Estimated by a model fitted to DFT

With estimated r2SCAN+rVV10, we obtain for Ti2O(01-11) on a NdMg2(110) substrate a work of separation (WoS) of 2.09 J m-2. Calculations on YZn(111) on a HfB2(10-11) substrate with estimated r2SCAN+rVV10 yield a work of separation (WoS) of 3.15 J m-2. Calculations on PtCoO2(01-12) on a BaZnO2(01-12) substrate with estimated r2SCAN+rVV10 (remark: this method failed a lab check: work of separation) yield a work of separation (WoS) of 1.33 J m-2. With estimated r2SCAN+rVV10, we obtain for WSi2(101) on a CuAl(11-2) substrate a work of separation (WoS) of 2.92 J m-2. With estimated r2SCAN+rVV10, we obtain for CsCl(110) on an AlAs(110) substrate a work of separation (WoS) of 0.36 J m-2. With estimated r2SCAN+rVV10, we obtain for P63/mmc WS2(0001) on R-3m SrCN2(01-12) a work of separation (WoS) of 0.38 J m-2. Calculations on Be(10-11) on a PbO(100) substrate with estimated r2SCAN+rVV10 (remark: this method failed a lab check: work of separation) yield a work of separation (WoS) of 0.44 J m-2. With estimated r2SCAN+rVV10, we obtain for Sb(0001) on a ThS2(001) substrate (remark: this method failed a lab check: work of separation) a work of separation (WoS) of 0.63 J m-2. With estimated r2SCAN+rVV10, we obtain for Ru7B3(11-20) on a CdTe(110) substrate (remark: this method failed a lab check: work of separation) a work of separation (WoS) of 1.93 J m-2. Calculations on CuPd(110) on TiB(210) (FeB structure) with estimated r2SCAN+rVV10 (remark: this method has passed no lab check, and failed one on pairs that react) yield an interfacial cleavage energy of 4.05 J m-2. With estimated r2SCAN+rVV10, we obtain for Fm-3m TaC(100) on P42/mnm MnO2(100) (remark: this method failed a lab check: work of separation) a work of separation (WoS) of 2.11 J m-2. Calculations on Pm-3m HoTl(100) on Im-3m V(100) with estimated r2SCAN+rVV10 yield a work of separation (WoS) of 3.17 J m-2. Calculations on Pm-3m Ni3Si(100) on Pm-3m MgPd(110) with estimated r2SCAN+rVV10 yield a work of separation (WoS) of 3.38 J m-2. Calculations on Ti6Ge5(010) on a KCl(110) substrate with estimated r2SCAN+rVV10 (remark: this method failed a lab check: work of separation) yield a work of separation (WoS) of 0.59 J m-2. Calculations on ThSe(100) on a HfIr3(110) substrate with estimated r2SCAN+rVV10 yield a work of separation (WoS) of 3.59 J m-2. With estimated r2SCAN+rVV10, we obtain for CsAgO(110) on a LaAsTe(001) substrate a work of separation (WoS) of 0.63 J m-2. With estimated r2SCAN+rVV10, we obtain for LiPb(11-20) on a BaAgSb(0001) substrate (remark: this method failed a lab check: work of separation) a work of separation (WoS) of 0.46 J m-2. With estimated r2SCAN+rVV10, we obtain for Fm-3m Co2FeAl(110) on I4/mcm Pt3Ge(101) a work of separation (WoS) of 3.68 J m-2. Calculations on In(001) on a Rb2SnCl6(100) substrate with estimated r2SCAN+rVV10 (remark: this method failed a lab check: work of separation) yield a work of separation (WoS) of 0.19 J m-2. With estimated r2SCAN+rVV10, we obtain for MgO(100) on a K3As(0001) substrate a work of separation (WoS) of 0.25 J m-2. With estimated r2SCAN+rVV10, we obtain for PdCoO2(0001) on a LiZnN(110) substrate (remark: this method failed a lab check: work of separation) a work of separation (WoS) of 3.06 J m-2. With estimated r2SCAN+rVV10, we obtain for tetragonal MoO2(001) on a BaTiF6(01-12) substrate (remark: this method failed a lab check: work of separation) a work of separation (WoS) of 0.9 J m-2. With estimated r2SCAN+rVV10, we obtain for LaCuOSe(100) on a RbTbS2(10-14) substrate a work of separation (WoS) of 1 J m-2. Calculations on P21/m TaSe3(001) on P63/mmc Be(0001) with estimated r2SCAN+rVV10 yield a work of separation (WoS) of 0.52 J m-2.